According to ML-HSE06, HO6TeVZn (P2_1/c) has an estimated least direct gap of 4.50 eV.